Machine-learning estimates for real and hypothetical materials (not first-principles results):

Crystal, Symmetry, Functional, F_vib including zero-point energy at 298 K [meV atom⁻¹]
CdZn2SeO6, C2/c, ML-r2SCAN, 37
BaGa2GeSe6, R3m, ML-r2SCAN, -44
orthorhombic Ti2C (dititanium carbide), Pnma, ML-r2SCAN, 45
orthorhombic CrZr, Cmcm, ML-r2SCAN, -25
orthorhombic ScSnAsS, I2_12_12_1, ML-r2SCAN+rVV10, -28
AcRhF6, Imma, ML-r2SCAN, 7
monoclinic Ag17Bi, C2/m, ML-r2SCAN, -62
orthorhombic Tl2ZrO3, Pnma, ML-r2SCAN+rVV10, -13
triclinic Li2MnSnBS5, P1, ML-r2SCAN, 9
monoclinic Rb2Li2PuO4, C2/m, ML-r2SCAN+rVV10, 15
Ba3Sr10Ca6Pt3Rh9, Cmmm, ML-r2SCAN, -62
ZrP, P-6m2, ML-r2SCAN, 10
cubic MgSbSe, P2_13, ML-r2SCAN, -34
YNi2, Fd-3m, ML-r2SCAN, -23
monoclinic KYSiS4, P2_1, ML-r2SCAN, -4
hexagonal Mo5Co3C, P6_3/mcm, ML-r2SCAN, 4